Rough figures, taken from calculations and perturbed at random

alpha-Al2O3 in R-3c, Zn on Al's site next to interstitial Cu by approximate HSE (remark: Zn_Al–Cu_i(+2) can rearrange into a lower defect; Zn_Al–Cu_i can rearrange into a lower defect) → E_bind ((Zn_Al-Cu_i)[+2] from Zn_Al[0] + Cu_i[+2], positive if bound) 1.55 eV
4H-silicon carbide, Cl on the C site neighboring P on the Si site by approximate HSE (remark: Cl_C–P_Si(+4) may not be converged) → E_bind (E_F at the VBM, positive if bound) -1.7 eV